Formula; Space group; Functional; ρλ along the most favorable axis [×10⁻¹⁶ Ω m²]
rhombohedral FeV3Ta2; R-3m; ML-r²SCAN; 12.3
LaCo2Al; P63/mmc; ML-r²SCAN; 13.2